Rough figures, taken from calculations and perturbed at random

Within approximate HSE06, migration of interstitial Ga in ZrO2 (space group P21/c) (monoclinic, charge +3) is found to have a long-range migration barrier (within the (1 0 0) plane) of 2.62 eV.
Within approximate HSE06, Ca on Al's site next to Y on Al's site in wurtzite AlN (space group P63mc) is found to have a binding energy with the Fermi level at the conduction band's bottom of 0.09 eV.